Crystal  Symmetry  Functional  dip reflectivity R_dip [%]
La2ZnGa7  P-4m2  ML-r2SCAN meta-GGA  59.4
trigonal Co₃GaGe₁₄Ti₇W₇  P-3, No. 147  ML-r2SCAN meta-GGA  46.5
Mg3Ni2Sn7  Cmmm  ML-r2SCAN meta-GGA  63.0
Mn7Si12  I4122  ML-r2SCAN meta-GGA  43.1
rhombohedral Ca₂GaPd  R3m, No. 160  ML-r²SCAN+rVV10  42.8
TbGa2  P6/mmm  ML-r2SCAN meta-GGA  40.3
HfAl4Si2C6  P-3m1  ML-r2SCAN meta-GGA  19.5
tetragonal Al₄Ge₃InSr₂  P-4m2, No. 115  ML-r2SCAN meta-GGA  54.2
Zr2As2PoSe  Imm2  ML-r2SCAN meta-GGA  41.3
BaPdGaGe2  P3m1  ML-r2SCAN meta-GGA  43.9
HfCaZn2Cu2Al2  P-4m2  ML-r2SCAN meta-GGA  45.0
monoclinic Bi₂Ga₃Te₂  C2/m, No. 12  ML-r²SCAN+rVV10  51.8
PuNF  R-3m  ML-r²SCAN+rVV10  14.2
orthorhombic Hf₂IrZn  Amm2, No. 38  ML-r2SCAN meta-GGA  42.8
rhombohedral PSe₂Ti₂  R-3m, No. 166  ML-r²SCAN+rVV10  37.0
monoclinic AgAu₁₄Li₂Zn₃  C2/m, No. 12  ML-r2SCAN meta-GGA  46.3
trigonal AlCuMn₄Zn₂  P-3, No. 147  ML-r2SCAN meta-GGA  44.9
tetragonal HfInV₂  P4/mmm, No. 123  ML-r2SCAN meta-GGA  47.5
monoclinic AlAu₂₄Mg₁₆Zr₇  C2/m, No. 12  ML-r2SCAN meta-GGA  53.6
orthorhombic Ir₇La₄  C222, No. 21  ML-r2SCAN meta-GGA  54.5
LaNiMgZn2  P4/nmm  ML-r2SCAN meta-GGA  54.7
V2SnC  P63/mmc  ML-r2SCAN meta-GGA  42.3
triclinic AuCuMg₆  P-1, No. 2  ML-r2SCAN meta-GGA  74.9
orthorhombic Al₈Fe₈LaMn₂Sr₃  Cmmm, No. 65  ML-r2SCAN meta-GGA  46.0
Rh4Zn3Zr  R-3m  ML-r2SCAN meta-GGA  48.3
CoZn2In  P21/c  ML-r2SCAN meta-GGA  52.6
tetragonal PtRu₃  I4/mmm, No. 139  ML-r2SCAN meta-GGA  73.7
orthorhombic CuHf₄Pt  Cmmm, No. 65  ML-r2SCAN meta-GGA  51.2
trigonal AgAl₂Pd₂Sc  P-3m1, No. 164  ML-r2SCAN meta-GGA  37.2
NbRh8  I4/mmm  ML-r2SCAN meta-GGA  67.6
cubic PtSe₄Zr₂  Fd-3m, No. 227  ML-r2SCAN meta-GGA  29.5
orthorhombic Ag₂AuC₆Ge₃Ta₁₂  Fmm2, No. 42  ML-r2SCAN meta-GGA  45.1